Provenance: each value below was estimated by a machine-learned model emulating the named method, and none was calculated or measured. Some random noise has been added.

The surrogate hybrid DFT (HSE06) number for the binding energy (positive if they attract) (between neutral defects) of the Zn–Hf complex (Zn_Ge–Hfᵢ) in zinc-blende SiGe (#216, alloy with ordered site occupancy) is 2.3 eV.
Density functional theory with surrogate hybrid DFT (HSE06) puts the complex binding energy (neutral pair from neutral constituents, > 0 is attractive) for a defect pair of a W atom occupying a Si lattice site and an Ag atom occupying a Ge lattice site in zinc-blende Si0.5Ge0.5 (F-43m, alloy in an ordered configuration) at 0.9 eV.
In this work, the association energy (neutral pair from neutral constituents, > 0 is attractive) for a pair made of a C atom occupying a Ga lattice site and Cr in an interstitial position in CuAu-I ordered InGaAs2 (modeled as an ordered alloy) at the surrogate hybrid DFT (HSE06) level is 3.6 eV.
We report the surrogate DFT (r2SCAN) segregation energy (dopant energy at the best interface site minus that inside the semiconductor) for substitutional In where W (bcc) meets Si (110) (remark: an idealized interface) as -1.03 eV.
Result for W replacing Sn paired with a Sn vacancy defect in rutile SnO₂ (#136), surrogate hybrid DFT (HSE06) level, binding energy for neutral pair from neutral constituents (isolated defects minus complex): 3.2 eV.
Using surrogate hybrid DFT (HSE06), we find that the association energy (> 0 is attractive) for neutral pair from neutral constituents for Sb on Si's site next to Zr on Si's site in zinc-blende SiGe (F-43m, an ordered alloy) is 0.6 eV.
Density functional theory with surrogate hybrid DFT (HSE06) puts the binding energy for neutral pair from neutral constituents (positive means attraction) for an As–Cu defect pair (As_Si–Cu_Ge) in zinc-blende Si0.5Ge0.5 (atomically ordered alloy) at 1.5 eV.
[surrogate DFT (r2SCAN)] The film-substrate work of separation (including relaxation, with the impurity remaining on the surface where it is more stable) for Ag (111) on tetragonal zirconia-structured HfO₂ (101) with 11.1 atoms/nm² of C trapped beneath the film (remark: not checked against measurements) is 0.4 J m⁻².
In surrogate DFT (r2SCAN), the film-substrate work of separation (including relaxation, with the impurity remaining on the surface where it is more stable) associated with TiN (001) on rutile-structured TiO₂ (100) with H at a dose of 4.9e14 cm^-2 between them (remark: not checked against measurements) is 0.52 J m⁻².
